Q: What does ML-r2SCAN give for amorphous Si70P17Al13 oxide (remark: a learned potential made the glass)?
A: The static dielectric constant is 4.08.

Q: What does ML-r2SCAN give for amorphous La41Al29Lu17Hf13 oxide (remark: a learned potential made the glass)?
A: The static dielectric constant is 18.0.

Q: What does ML-r2SCAN give for amorphous Ge25Sb12Se44Te19 (remark: a learned potential made the glass)?
A: The static dielectric constant is 16.8.

Task: estimate the ML-r2SCAN result for amorphous W43Se38S19 (remark: a learned potential made the glass).
Answer: static dielectric constant 14.2

Q: What does ML-r2SCAN give for amorphous La91Sr9 oxide (remark: a learned potential made the glass)?
A: The static dielectric constant is 25.1.

Task: estimate the ML-r2SCAN result for amorphous 48ZnO–28MgO–18GeO2–6SiO2 (mol%) (remark: a learned potential made the glass).
Answer: static dielectric constant 10.5

Task: estimate the ML-r2SCAN result for amorphous 59.3ZnO–11.7In2O3–11.7Al2O3–17.3WO3 (mol%) (remark: a learned potential made the glass).
Answer: static dielectric constant 13.5

Q: What does ML-r2SCAN give for amorphous 67.5ZrO2–32.5Ta2O5 (mol%) (remark: a learned potential made the glass)?
A: The static dielectric constant is 21.3.

Task: estimate the ML-r2SCAN result for amorphous Ge0.81B0.11Mg0.08O0.461N0.936 (remark: a learned potential made the glass).
Answer: static dielectric constant 10.3

Task: estimate the ML-r2SCAN result for amorphous As43Sb9Te48 (remark: a learned potential made the glass).
Answer: static dielectric constant 28.0

Task: estimate the ML-r2SCAN result for amorphous Ta43Sb6Zn40Se11 (remark: a learned potential made the glass).
Answer: static dielectric constant 18.3

Q: What does ML-r2SCAN give for amorphous Ta45Mo28Ge27 oxide (remark: a learned potential made the glass)?
A: The static dielectric constant is 12.9.